Estimated by a model fitted to DFT

{"compound": "cubic scandia", "system": "Hf(Sc)-B(Sc)", "method": "ML-predicted HSE06 hybrid DFT", "complex binding energy for EF at midgap (positive if bound) [eV]": 0.31}
{"compound": "hexagonal La2O3", "space_group": "P-3m1", "system": "Ge on La's site next to Li on La's site", "method": "ML-HSE06 hybrid DFT", "complex binding energy for (Ge(La)-Li(La))²⁺ formed from Ge(La)⁺ + Li(La)⁺ (positive if bound) [eV]": 0.58}